At the ML-r2SCAN level, AcAsO3 [P21/m] shows a r2SCAN gap without the coupling of 3.55 eV.